ML estimates for materials that may not exist (not calculations):

* YIr2Ga4 in I4/mmm: ML-r2SCAN ρλ along the worst axis 18.9 ×10⁻¹⁶ Ω m²
* LaSeIn in P-62m: ML-r2SCAN ρλ along the worst axis 70 ×10⁻¹⁶ Ω m²
* BaCrNi6Ge7 (barium chromium nickel germanide) in Cmmm: ML-r2SCAN ρλ along the worst axis 68 ×10⁻¹⁶ Ω m²
* intermetallic Ta2NbPt8 in C2/m: ML-r2SCAN ρλ along the worst axis 29.0 ×10⁻¹⁶ Ω m²
* intermetallic Pd3AgGa8 in R-3: ML-r2SCAN ρλ along the worst axis 17.7 ×10⁻¹⁶ Ω m²
* Zr3Ti9Rh4S24 (zirconium titanium rhodium sulfide) in P-31c: ML-r2SCAN ρλ along the worst axis 48.1 ×10⁻¹⁶ Ω m²
* Ti2VZn2FeB11 in Cm: ML-r2SCAN ρλ along the worst axis 53 ×10⁻¹⁶ Ω m²
* Y5InGa4Ni2Pt10 in Amm2: ML-r2SCAN ρλ along the worst axis 40.9 ×10⁻¹⁶ Ω m²
* intermetallic MgFe4Pt5 in P4/mmm: ML-r2SCAN ρλ along the worst axis 16.4 ×10⁻¹⁶ Ω m²
* YSc6HgMoN5 in Imm2: ML-r2SCAN ρλ along the worst axis 139 ×10⁻¹⁶ Ω m²
* Mg3Zn3Cu2Sn8 in P2/m: ML-r2SCAN ρλ along the worst axis 21.9 ×10⁻¹⁶ Ω m²
* intermetallic Mg2AlRuAu2 in P63mc: ML-r2SCAN ρλ along the worst axis 22.1 ×10⁻¹⁶ Ω m²
* intermetallic Ni6ZnGa8 in R-3: ML-r2SCAN ρλ along the worst axis 16.3 ×10⁻¹⁶ Ω m²
* intermetallic Sc2CoCuIn4 in R-3m: ML-r2SCAN ρλ along the worst axis 37.7 ×10⁻¹⁶ Ω m²
* intermetallic Ni2CuAu in I-4m2: ML-r2SCAN ρλ along the worst axis 9.9 ×10⁻¹⁶ Ω m²
* Nd3Hf8P3Ru6C9 in Cmcm: ML-r2SCAN ρλ along the worst axis 64 ×10⁻¹⁶ Ω m²
* intermetallic Rh2AuZn8 in R-3m: ML-r2SCAN ρλ along the worst axis 16.8 ×10⁻¹⁶ Ω m²
* intermetallic Sc2Ti2MnAl in Pmmm: ML-r2SCAN ρλ along the worst axis 45.6 ×10⁻¹⁶ Ω m²
* intermetallic MgThPd6 in P4/mmm: ML-r2SCAN ρλ along the worst axis 18.3 ×10⁻¹⁶ Ω m²
* Co3Ni5 in Cmmm: ML-r2SCAN ρλ along the worst axis 8.5 ×10⁻¹⁶ Ω m²
* La4ZnC in C2/c: ML-r2SCAN ρλ along the worst axis 39.4 ×10⁻¹⁶ Ω m²
* HfCa2AgC (hafnium calcium silver carbide) in Pmmm: ML-r2SCAN+rVV10 ρλ along the worst axis 38.9 ×10⁻¹⁶ Ω m²
* intermetallic YZr2Ru3 in P4/mmm: ML-r2SCAN ρλ along the worst axis 16.0 ×10⁻¹⁶ Ω m²
* intermetallic LuNi3Pd2 in P-3m1: ML-r2SCAN ρλ along the worst axis 17.0 ×10⁻¹⁶ Ω m²
* PuFeC2 (plutonium iron carbide) in P4/nmm: ML-r2SCAN ρλ along the worst axis 68 ×10⁻¹⁶ Ω m²
* intermetallic CaRu2Sn in P63/mmc: ML-r2SCAN ρλ along the worst axis 55 ×10⁻¹⁶ Ω m²
* Cu4Te2SeS in I-42m: ML-r2SCAN ρλ along the worst axis 16.4 ×10⁻¹⁶ Ω m²
* Sc2Ti2AlGeMo12 in P4/nmm: ML-r2SCAN ρλ along the worst axis 29.7 ×10⁻¹⁶ Ω m²
* Y4GeP2S in P-6m2: ML-r2SCAN ρλ along the worst axis 113 ×10⁻¹⁶ Ω m²
* Mn4Pd5Pt2 in C2/m: ML-r2SCAN ρλ along the worst axis 27.2 ×10⁻¹⁶ Ω m²
* intermetallic PdCu2Au8 in P6/mmm: ML-r2SCAN ρλ along the worst axis 11.2 ×10⁻¹⁶ Ω m²
* MgAl9V2Co4Ir8 in P2/m: ML-r2SCAN ρλ along the worst axis 54 ×10⁻¹⁶ Ω m²